Estimates from a network trained on simulations for real and hypothetical materials

Mg2GaAl3 (#194) was studied in ML-DFT (r2SCAN), where its ρ0 × λ equals 11.0 ×10⁻¹⁶ Ω m².
PdO (P42/mmc) was studied in ML-DFT (r2SCAN), where its ρ0 × λ equals 83 ×10⁻¹⁶ Ω m².